# Approximate values from a learned model for known or invented materials (not simulated directly)

- tetragonal K$_4$Rb$_2$Mn$_3$Tl$_3$F$_{18}$ (I4/m, tetragonal): ML-r2SCAN+U shifted to the HSE06 gap predicted onset above band gap 0.136 eV
- Ba2BiInO6 (R-3m): ML-r2SCAN shifted to the HSE06 gap predicted onset above band gap 0.569 eV
- trigonal AgCdAlF$_6$ (silver cadmium aluminum fluoride) (P$\bar{3}$1c, trigonal): ML-r2SCAN shifted to the HSE06 gap predicted onset above band gap 0.760 eV
- tetragonal Pa(P$_2$S$_6$)$_2$ (I4$_1$/a, tetragonal): ML-r2SCAN shifted to the HSE06 gap predicted onset above band gap 0.124 eV
- triclinic C$_{16}$H$_{14}$CdN$_6$Sn$_4$ (P$\bar{1}$, triclinic): ML-r2SCAN+rVV10 shifted to the HSE06 gap predicted onset above band gap 0.124 eV
- monoclinic PbGdCl$_5$ (lead gadolinium chloride) (C2/c, monoclinic): ML-r2SCAN shifted to the HSE06 gap predicted onset above band gap 0.162 eV
- monoclinic MgAs$_4$S$_7$ (C2/m, monoclinic): ML-r2SCAN+rVV10 shifted to the HSE06 gap predicted onset above band gap 0.189 eV
- monoclinic K$_2$YScSe$_4$ (potassium yttrium scandium selenide) (P2/m, monoclinic): ML-r2SCAN shifted to the HSE06 gap + spin-orbit coupling predicted onset above band gap 0.573 eV